None of the values below was calculated or measured; each is a machine-learned estimate of what the named method would yield. Some random noise has been added.

In this work, the interfacial work of separation for a film of Rh(111) on VN(001) (rock salt structure) with Si at a coverage of 1/4 ML at the interface (remark: this method has passed no lab check, and failed one on pairs that react) at the ML-r2SCAN+rVV10 level is about 2.3 J/m2.
In this work, the pair binding energy (energy of the isolated neutral defects minus that of the neutral pair) for the product of an interstitial Nb atom falling into a vacant Ga site in GaAs (F-43m) at the ML-HSE06 level is about 4.15 eV.
Turning to a pair of adjacent defects in θ-Al2O3 comprising a single Cu interstitial and the C_i defect, the ML-HSE06 association energy (energy released on pairing, with all species neutral) amounts to 3.1 eV.
The incremental binding energy (separate cluster and interstitial minus the combined complex, all neutral) obtained with ML-HSE06 for interstitial Cr added to the vacancy-dopant cluster Sb3V in germanium is 1.9 eV.
